C6H5Cl2NO in P21/c, H–C exchange defect, charge: 0 by ML-DFT-r2SCAN -> energy to exchange two nearby atoms 1.05 eV
Ga8SbAs7 in F-43m, As–Sb exchange defect, charge: 0 by ML-DFT-r2SCAN -> energy to exchange two nearby atoms -0.28 eV
BaAgAl in P-62m, Ag–Al exchange defect, charge: 0 by ML-DFT-r2SCAN -> energy to exchange two nearby atoms 0.11 eV
SrMo2O7 in P21/c, Sr–Mo exchange defect, charge: 0 by ML-DFT-r2SCAN -> energy to exchange two nearby atoms 5.30 eV